orthorhombic SSe2Y4 (space group Cmmm)
functional: ML-r²SCAN
unscreened intraband plasma energy: 2.78 eV

Ag3BSe4 (space group Pmn21)
functional: ML-r²SCAN
unscreened intraband plasma energy: 2.50 eV

Au2ZnBi (space group Amm2)
functional: ML-r²SCAN
unscreened intraband plasma energy: 6.60 eV

tetragonal ScPt4Zn8 intermetallic (space group I4/mmm)
functional: ML-r²SCAN
unscreened intraband plasma energy: 5.51 eV

tetragonal Ca2Ag3PtIn4 intermetallic (space group P-4m2)
functional: ML-r²SCAN
unscreened intraband plasma energy: 5.50 eV

cubic Ta3Ni9Al4 intermetallic (space group Pm-3m)
functional: ML-r²SCAN
unscreened intraband plasma energy: 3.25 eV

orthorhombic Au4Cu3Mo3Pt10Zr3 (space group Immm)
functional: ML-r²SCAN
unscreened intraband plasma energy: 3.10 eV

tetragonal TaNb4Ni5 intermetallic (space group P4/mmm)
functional: ML-r²SCAN
unscreened intraband plasma energy: 5.96 eV